A fitted model's guesses (not first-principles results).

ML-DFT (r2SCAN) predicts that the Bi<sub>3</sub>O<sub>3</sub>Se(0001) surface in R-3 has a surface energy σ of 0.18 J/m2.
ML-r²SCAN+rVV10 predicts that the Li<sub>2</sub>MgB<sub>12</sub>C<sub>6</sub>(001) surface in P-4n2 has a surface energy σ of 1.98 J/m2.